Machine-learning estimates for known or invented materials (not calculations)

Q: What does ML-r2SCAN+rVV10 give for orthorhombic CrK3Se2S2 in Fmm2?
A: The Fermi-level spin polarization is 99 %.